Estimates for ideal, clean interfaces

* MgAl2Se4(0001) covered by Au(111): surrogate r²SCAN+rVV10 (remark: this method failed a lab check: work of separation) interfacial work of separation 0.4 J/m^2